Estimated by a model fitted to DFT

| Compound | Functional | Remark | Result |
|---|---|---|---|
| Zr$_{5}$Al$_{3}$C(10$\bar{1}$0) (P6$_{3}$/mcm)/ScF$_{3}$(100) (Pm$\bar{3}$m) junction | ML-predicted r2SCAN+rVV10 | this method failed a lab check: work of separation | work of separation per unit area 0.85 J m-2 |
| Pt$_{6}$Si$_{5}$(001) (P2$_{1}$/m)/Cu(100) (Fm$\bar{3}$m) junction | ML-predicted r2SCAN+rVV10 | - | work of separation per unit area 3.25 J m-2 |
| P-6m2 TaN(10-11) on I4/mmm TaNi2(110) | ML-predicted r2SCAN+rVV10 | - | work of separation per unit area 4.8 J m-2 |
| ZrTe(10$\bar{1}$0) (P$\bar{6}$m2)/Er$_{2}$O$_{2}$Se(0001) (P$\bar{3}$m1) junction | ML-predicted r2SCAN+rVV10 | this method failed a lab check: work of separation | work of separation per unit area 0.38 J m-2 |
| V-terminated V$_{2}$AlC(0001)–Ir(001) interface | ML-predicted r2SCAN+rVV10 | this method has passed no lab check, and failed one on pairs that react | interface separation energy 6.6 J m-2 |
| P6/mmm NbAu2(10-11) on P63/mmc Ru(0001) | ML-predicted r2SCAN+rVV10 | - | work of separation per unit area 4.24 J m-2 |
| R32 Ni3S2(10-11) on R-3m Al4C3(0001) | ML-predicted r2SCAN+rVV10 | this method failed a lab check: work of separation | work of separation per unit area 1.06 J m-2 |
| Cmcm YSi(111) on P4/mmm MnAl(001) | ML-predicted r2SCAN+rVV10 | - | work of separation per unit area 2.72 J m-2 |
| TaAs$_{2}$(20$\bar{1}$) (C2/m)/CsPbF$_{3}$(100) (Pm$\bar{3}$m) junction | ML-predicted r2SCAN+rVV10 | this method failed a lab check: work of separation | work of separation per unit area 0.46 J m-2 |
| TaAs(103) (I4$_{1}$md)/YZn(110) (Pm$\bar{3}$m) junction | ML-predicted r2SCAN+rVV10 | - | work of separation per unit area 2.56 J m-2 |
| Cu(100) (Fm$\bar{3}$m)/K$_{2}$HgO$_{2}$(110) (I4/mmm) junction | ML-predicted r2SCAN+rVV10 | this method failed a lab check: work of separation | work of separation per unit area 0.89 J m-2 |
| Sn(100) (I4$_{1}$/amd)/Pt$_{3}$Si(11$\bar{1}$) (C2/m) junction | ML-predicted r2SCAN+rVV10 | - | work of separation per unit area 2.37 J m-2 |
| PdAs$_{2}$(111) (Pa$\bar{3}$)/Sb$_{2}$Te(0001) (P$\bar{3}$m1) junction | ML-predicted r2SCAN+rVV10 | - | work of separation per unit area 1.04 J m-2 |
| Fm-3m NaF(100) on Pnma CaTiO3(001) | ML-predicted r2SCAN+rVV10 | - | work of separation per unit area 0.46 J m-2 |
| Bi$_{2}$Te$_{3}$(0001) (R$\bar{3}$m)/Sn$_{2}$S$_{3}$(001) (Pnma) junction | ML-predicted r2SCAN+rVV10 | - | work of separation per unit area 0.23 J m-2 |
| YB$_{2}$(11$\bar{2}$0) (P6/mmm)/YSi$_{2}$(10$\bar{1}$0) (P6/mmm) junction | ML-predicted r2SCAN+rVV10 | - | work of separation per unit area 2.55 J m-2 |
| Zr$_{5}$Ge$_{3}$(0001) (P6$_{3}$/mcm)/HoHg(111) (Pm$\bar{3}$m) junction | ML-predicted r2SCAN+rVV10 | - | work of separation per unit area 2.73 J m-2 |
| Fm-3m Co(100) on Im-3m Ir3Ge7(100) | ML-predicted r2SCAN+rVV10 | - | work of separation per unit area 3.19 J m-2 |
| Pnma NiSi(001) on R-3 ZnSnF6(01-12) | ML-predicted r2SCAN+rVV10 | this method failed a lab check: work of separation | work of separation per unit area 0.79 J m-2 |
| MoC(10$\bar{1}$0) (P$\bar{6}$m2)/BaO(100) (Fm$\bar{3}$m) junction | ML-predicted r2SCAN+rVV10 | this method failed a lab check: work of separation | work of separation per unit area 0.78 J m-2 |
| I41/a CaMoO4(101) on P63/mmc BaAgSb(10-10) | ML-predicted r2SCAN+rVV10 | - | work of separation per unit area 0.69 J m-2 |
| Fm-3m Ir(100) on R-3m CdCN2(11-20) | ML-predicted r2SCAN+rVV10 | this method failed a lab check: work of separation | work of separation per unit area 1.72 J m-2 |
| ThO$_{2}$(110) (Fm$\bar{3}$m)/SrTa$_{2}$O$_{6}$(100) (Pnma) junction | ML-predicted r2SCAN+rVV10 | - | work of separation per unit area 1.47 J m-2 |
| TiRu(111) (Pm$\bar{3}$m)/Bi(0001) (R$\bar{3}$m) junction | ML-predicted r2SCAN+rVV10 | - | work of separation per unit area 2.54 J m-2 |